Machine-learning estimates for real and hypothetical materials (not calculations):

With ML-r2SCAN+D3, we obtain for amorphous Ge12As15Se54S19 (remark: a learned potential made the glass) an energy of formation of -0.1 eV/atom.

With ML-r2SCAN, we obtain for amorphous Si–Al–Sc–O (27 at.% Si, 4.8 at.% Al, 2.8 at.% Sc and 65.4 at.% O) (remark: a learned potential made the glass) an energy of formation of -3.0 eV/atom.

With ML-r2SCAN+D3, we obtain for amorphous Sb24Ge22Te9Se45 (remark: a learned potential made the glass) an energy of formation of -0.1 eV/atom.

Calculations on amorphous GeSiTeSe (atomic ratio Ge:Si:Te:Se = 26:31:35:8) with ML-r2SCAN+D3 (remark: a learned potential made the glass) yield an energy of formation of 0.0 eV/atom.

With ML-r2SCAN, we obtain for amorphous Si–La–Al–O (20.1 at.% Si, 10.4 at.% La, 5.4 at.% Al and 64 at.% O) (remark: a learned potential made the glass) an energy of formation of -3.2 eV/atom.

Calculations on amorphous AsSbS (atomic ratio As:Sb:S = 8:6:86) with ML-r2SCAN+D3 (remark: a learned potential made the glass) yield an energy of formation of 0.0 eV/atom.

Calculations on amorphous GeAsTeSe (atomic ratio Ge:As:Te:Se = 11:35:11:43) with ML-r2SCAN+D3 (remark: a learned potential made the glass) yield an energy of formation of 0.0 eV/atom.

With ML-r2SCAN, we obtain for amorphous Si–Sr–Y–Ti–O (15 at.% Si, 11.1 at.% Sr, 8.1 at.% Y, 4.2 at.% Ti and 61.6 at.% O) (remark: a learned potential made the glass) an energy of formation of -3.3 eV/atom.

Calculations on amorphous Si–Mg–Ti–O (26.2 at.% Si, 7.5 at.% Mg, 2.2 at.% Ti and 64.2 at.% O) with ML-r2SCAN (remark: a learned potential made the glass) yield an energy of formation of -2.9 eV/atom.

With ML-r2SCAN+D3, we obtain for amorphous Sb36Si16S48 (remark: a learned potential made the glass) an energy of formation of -0.3 eV/atom.

With ML-r2SCAN, we obtain for amorphous As67La33 oxide (remark: a learned potential made the glass) an energy of formation of -2.4 eV/atom.

With ML-r2SCAN+D3, we obtain for amorphous SiAsTeSe (atomic ratio Si:As:Te:Se = 5:9:14:72) (remark: a learned potential made the glass) an energy of formation of 0.0 eV/atom.